Estimates for ideal, clean interfaces

Calculations on Ca(110) on a ScGe$_{2}$(021) substrate with surrogate r²SCAN+rVV10 yield an ideal work of separation of 2.11 J m⁻².
Calculations on TiSi$_{2}$(021) (Cmcm) on a ZrGe(001) substrate with surrogate r²SCAN+rVV10 yield an ideal work of separation of 2.28 J m⁻².